YCsS$_4$ (#125)
functional: ML-HSE06
formation energy from the elements: -1.39 eV atom⁻¹

(11-20) InYO$_3$ surface (#167)
functional: ML-RPBE
energy of nitrogen adsorption with the revised Perdew–Burke–Ernzerhof (RPBE) functional: 2.11 eV

NbKOI$_4$ (#5)
functional: ML-r2SCAN
formation energy from the elements: -1.34 eV atom⁻¹

AlMg$_4$Ba (#51)
functional: ML-r2SCAN
B$_0$: 31.4 GPa

Y$_7$Si$_2$B$_{10}$ (#31)
functional: ML-r2SCAN
shear elastic modulus: 107 GPa

OMnRhAl (#47)
functional: ML-r2SCAN
plasma energy: 3.74 eV

(331) Ir$_2$La surface (#227)
functional: ML-r2SCAN
work function: 3.27 eV

GeO (#182)
functional: ML-r2SCAN+rVV10
formation energy from the elements: -1.16 eV atom⁻¹

Ni(001) bonded to Sr-terminated SrMoO$_3$(001)
functional: ML-r2SCAN+rVV10
remark: this method failed a lab check
W$_{sep}$: 1.63 J/m^2

Pnma LaLuO3(001) on Pm-3m SrTiO3(100)
functional: ML-r2SCAN+rVV10
remark: this method failed a lab check
W$_{sep}$: 2.30 J/m^2

(112) AlPdCaGe$_2$ surface (#119)
functional: ML-r2SCAN
work function: 4.24 eV

AlScO$_3$ (#62), O$_{\mathrm{i}}$ defect, in the growth that favours it most
functional: ML-r2SCAN with HSE06 band edges
remark: further charges may be stable
formation energy for E$_F$ in the middle of the band gap: 4.27 eV

CoY$_3$O$_6$ (#6)
functional: ML-r2SCAN
estimated bandgap: 0.92 eV

I4/mmm WSi2(001) on C2/c Y2MoO6(110)
functional: ML-r2SCAN+rVV10 with HSE06 band edges
remark: this method failed a lab check
Schottky barrier height for electrons: 0.39 eV

Ca3MgTe4 (Pm-3m), (211) surface
functional: ML-r2SCAN+rVV10
surface energy per unit area: 0.59 J/m^2

RbNa2PO4 (I-42m)
functional: ML-HSE06
optical permittivity ε$_{opt}$: 2.31